Ra4As2S (I-42d)
functional: ML-r²SCAN and r²SCAN+rVV10
ε_inf: 7.36

Tl2Se3 (C2/c)
functional: ML-DFT (r2SCAN)
ε_elec from r2SCAN: 13.1

SnSiB2As4O13 (P21)
functional: ML-hybrid DFT (HSE06)
ε_inf: 2.82

Ag2CaGeO4 (Pc)
functional: ML-DFT (r2SCAN)
ε_elec from r2SCAN: 4.00

GdNbO4 (Pnc2)
functional: ML-hybrid DFT (HSE06)
ε_inf: 4.43

Ga24RhB7N32 (P1)
functional: ML-DFT (r2SCAN)
ε_elec from r2SCAN: 5.90

CaYNbO8 (Iba2)
functional: ML-DFT (r2SCAN)
ε_elec from r2SCAN: 3.58

BaAcBS4 (P21/m)
functional: ML-DFT (r2SCAN)
ε_elec from r2SCAN: 5.26

Rb2Mn(H2P2S7)2·2H2O (P-1)
functional: ML-hybrid DFT (HSE06)
ε_inf: 3.50

LiB3N (P-3m1)
functional: ML-DFT (r2SCAN)
ε_elec from r2SCAN: 5.33

sodium metaaluminate (Fd-3m)
functional: ML-DFT (r2SCAN)
ε_elec from r2SCAN: 2.49

Cd15Hg10Te20Se3S2 (P2/c)
functional: ML-DFT (r2SCAN)
ε_elec from r2SCAN: 9.2

ordered In0.25Ga0.75Se (Pnma)
functional: ML-DFT (r2SCAN)
ε_elec from r2SCAN: 7.62

Mg8Zn3SnTe12 (P1)
functional: ML-DFT (r2SCAN)
ε_elec from r2SCAN: 6.08

K2ThMo3O12 (C2/c)
functional: ML-r²SCANh
ε_inf: 3.31

YSbSi2As8Te6 (P-1)
functional: ML-DFT (r2SCAN)
ε_elec from r2SCAN: 10.5

Ga2Si2S7 (P-1)
functional: ML-DFT (r2SCAN)
ε_elec from r2SCAN: 5.18

Y2Sc4O9 (C2/m)
functional: ML-hybrid DFT (HSE06)
ε_inf: 3.98

LiGaSi (F-43m)
functional: ML-DFT (r2SCAN)
ε_inf: 17.1

La4AuSi5O18 (P1)
functional: ML-DFT (r2SCAN)
ε_inf: 3.65

CaSm2Al2O7 (I4/mmm)
functional: ML-DFT (r2SCAN)
ε_inf: 3.96

Ca6Ag9SbAs2O18 (P1)
functional: ML-DFT (r2SCAN)
ε_inf: 4.92

ScCrO3 (C2/c)
functional: ML-r²SCAN+U and HSE06
ε_inf: 4.55

Cd7S8 (P-1)
functional: ML-PBEsol+U
ε_inf: 6.96